Machine-learning estimates, not calculations

| compound | symmetry | case | functional | remark | result |
|---|---|---|---|---|---|
| GaInO<sub>4</sub>Zn | P2/m | W<sub>Zn</sub>–W<sub>In</sub> center, an ordered alloy | ML-estimated HSE06 | shallow levels aren't counted | (+6/+7) level relative to the valence band maximum 1.14 eV |
| wurtzite AlN | P63mc | interstitial H next to interstitial O | surrogate HSE06 | shallow levels aren't counted | (−1/+1) level relative to the valence band maximum 2.31 eV |